Machine-learning estimates, not calculations

alpha-quartz O$_{2}$Si, N replacing O neighboring Sb replacing Si by surrogate hybrid DFT (HSE06) -> binding energy of the complex ((N$_\text{O}$–Sb$_\text{Si}$)$^{+1}$ from N$_\text{O}^{0}$ + Sb$_\text{Si}^{+1}$, energy released on pairing) 0.55 eV
h-BN [P63/mmc], Cu on B's site next to Zr on B's site by estimated hybrid DFT (HSE06) -> binding energy of the complex ((Cu$_\text{B}$–Zr$_\text{B}$)$^{+1}$ from Cu$_\text{B}^{0}$ + Zr$_\text{B}^{+1}$, energy released on pairing) 1.14 eV
InGaZnO4 [P2/m], Ge on Zn's site next to Li on Ga's site, an ordered alloy by surrogate hybrid DFT (HSE06) -> binding energy of the complex ((Ge$_\text{Zn}$–Li$_\text{Ga}$)$^{+1}$ from Ge$_\text{Zn}^{+2}$ + Li$_\text{Ga}^{-1}$, energy released on pairing) 0.95 eV
beta-Ga$_{2}$O$_{3}$, Mo replacing Ga neighboring a native O interstitial by surrogate hybrid DFT (HSE06) -> binding energy of the complex ((Mo$_\text{Ga}$–O$_\text{i}$)$^{-1}$ from Mo$_\text{Ga}^{+1}$ + O$_\text{i}^{-2}$, energy released on pairing) 1.85 eV
monoclinic O$_{2}$Zr [P2$_{1}$/c, #14], Re replacing Zr neighboring interstitial Fe by ML-predicted hybrid DFT (HSE06) -> binding energy of the complex ((Re$_\text{Zr}$–Fe$_\text{i}$)$^{-3}$ from Re$_\text{Zr}^{-2}$ + Fe$_\text{i}^{-1}$, energy released on pairing) 0.78 eV
m-HfO$_{2}$, In replacing Hf neighboring Nb replacing Hf by ML-hybrid DFT (HSE06) -> binding energy of the complex ((In$_\text{Hf}$–Nb$_\text{Hf}$)$^{-2}$ from In$_\text{Hf}^{-1}$ + Nb$_\text{Hf}^{-1}$, energy released on pairing) -0.16 eV
wurtzite GaN, C replacing Ga neighboring interstitial Mn by ML-estimated hybrid DFT (HSE06) -> binding energy of the complex ((C$_\text{Ga}$–Mn$_\text{i}$)$^{+2}$ from C$_\text{Ga}^{+1}$ + Mn$_\text{i}^{+1}$, energy released on pairing) 1.61 eV
HfO$_{4}$Zr [Pc, #7], Sr replacing Zr neighboring Zn replacing Hf, ordered alloy structure by ML-predicted hybrid DFT (HSE06) -> binding energy of the complex (Fermi level at the conduction band minimum, energy released on pairing) -0.47 eV